Estimates for ideal, clean interfaces

compound, method, remark, interfacial work of separation [J m⁻²]
film of Sc (0001) on V-terminated V3Si (111), ML-estimated r2SCAN+rVV10, "this method has passed no lab check, and failed one on pairs that react", 3.6
Ba2ZnSb2 (011)/c-BN (110) interface, ML-estimated r2SCAN+rVV10, -, 0.6
AlN (0001)A/CoO (100) interface, ML-estimated r2SCAN+rVV10, -, 2
P-3m1 Sc2C(0001) on I4/mmm WSi2(110), ML-estimated r2SCAN+rVV10, -, 3.5
P-3m1 CaMg2Sb2(0001) on R-3m RbHoSe2(10-11), ML-estimated r2SCAN+rVV10, -, 0.5
P42/mnm IrO2(100) on C2/m CoGe(001), ML-estimated r2SCAN+rVV10, -, 2.9
TbHg (110)/CoSn2 (100) interface, ML-estimated r2SCAN+rVV10, -, 1.9
SrPd2 (111)/SrCaGe (001) interface, ML-estimated r2SCAN+rVV10, this method failed a lab check: work of separation, 1.6
TiO (20-1)/RbTmO2 (0001) interface, ML-estimated r2SCAN+rVV10, this method failed a lab check: work of separation, 0.3
Sc4C3 (110)/cubic LaAlO3 (110) interface, ML-estimated r2SCAN+rVV10, -, 1.8
film of Ni (111) on Si-terminated Ti3SiC2 (0001), ML-estimated r2SCAN+rVV10, "this method has passed no lab check, and failed one on pairs that react", 4.8
Pm-3m TbHg(100) on C2/c GdNbO4(010), ML-estimated r2SCAN+rVV10, this method failed a lab check: work of separation, 1.9
Nb (111)/AgCuS (001) interface, ML-estimated r2SCAN+rVV10, this method failed a lab check: work of separation, 3.6
Al (110)/Sm2O2S (0001) interface, ML-estimated r2SCAN+rVV10, this method failed a lab check: work of separation, 1.3
film of Ce (111) on B-terminated AlB2 (0001), ML-estimated r2SCAN+rVV10, "this method has passed no lab check, and failed one on pairs that react", 4
AlTi4N3 (0001)/Dy (10-10) interface, ML-estimated r2SCAN+rVV10, -, 2.9